Estimates, from a fitted model

For each compound: ML-estimated lattice contribution to the thermal conductivity [W/(m K)]; ML-estimated atomic volume Ω [Å³]; ML-estimated thermal conductivity [W/(m K)]; ML-estimated Debye temperature [K]; ML-estimated incompressibility [GPa]
YbEu2Sb2 is 1.58 34 1.72 186 41
Ag₁.₃₅Zn₀.₄₂₆Mn₀.₂₈₄As₀.₉₄ is 0.75 18.5 5.2 190 73
Bi₂Mg₂Sr (No. 164) is 3.95 32 3.72 224 36
Si₁.₉₆O₀.₀₄Ni is 22.4 13.1 39.9 460 150
ZrFeSb₆ (No. 204) is 1.83 24 1.73 273 80
ReTeSe is 10.1 23 6.6 244 76
Ca₀.₉₈Fe₃.₈Ag₀.₂Sb₁₂.₀₈ is 1.42 23 1.53 287 90
CuIn0.8Al0.2Te2 is 3.63 29 2.63 199 45
ZnAg₅GeBi₃Te₁₀ is 0.273 29 0.385 150 38
InCa₃Sb₃ is 1.11 30 1.32 232 39
In₂Ba₅Sb₆ is 0.72 37 0.84 177 33
SnCdSb₂ (No. 122) is 2.77 34 3.48 196 48
Ce₀.₈₈₂₇Ho₀.₀₂₇₃Ni₄Ge₁₁.₉₇ is 2.40 16.5 13.0 338 110
Mg₂SrP₂ is 6.4 23 6.9 424 55
Al₁.₉₂Ga₁.₀₈Os is 4.87 16.2 7.2 381 140
NiCuS₂ is 6.1 16.1 7.4 303 90
MgRuSb₆ is 1.74 25 2.06 247 66
Nd₀.₈₅Fe₃.₆Ru₀.₄Sb₁₂ is 1.15 22 1.39 295 90
Sb₆RuRh is 2.42 24 2.75 254 100
As₆CoNi is 7.3 17.5 7.3 360 120
Cd0.85O0.78Ga0.15P0.22 is 3.82 16.1 3.16 282 100
BiNiCSe is 3.71 18.6 8.1 186 60
Fe₄.₃Co₀.₇Ge₃ is 3.25 12.6 3.50 381 160
SnNiNb is 4.88 17.2 6.7 322 150
Ge₂OS is 3.34 19.0 2.51 266 33
TbCsO₄ is 1.76 17.9 1.38 219 43
Ge2Na6Te7 is 0.463 32 0.75 153 18
Ce₀.₉₁Ga₀.₂₄Fe₃.₇₆O₁₁.₉₇ is 3.88 12.4 4.16 437 90
Ti₉S₁₇ is 2.35 19.1 5.9 334 46
Pt₁₂Y₂P₇ (No. 174) is 1.89 15.7 5.5 223 190
TmSb₃Rh is 1.97 23 8.0 245 100
CsRb₂Se₂ is 0.61 40 0.64 133 16